Estimated by a model fitted to DFT

ML-HSE predicts that P on Si's site next to interstitial vanadium (V, which isn't a vacancy) in diamond cubic Si in Fd-3m (remark: shallow levels aren't counted) has a (+/0) level relative to the valence band maximum of 0.82 eV. ML-estimated HSE gives a defect pair of a C-for-Y substitution and an O-site vacancy (C(Y)–V(O)) in cubic yttrium oxide in Ia-3 (remark: shallow levels aren't counted) a (3−/4−) level relative to the valence band maximum of 5.35 eV.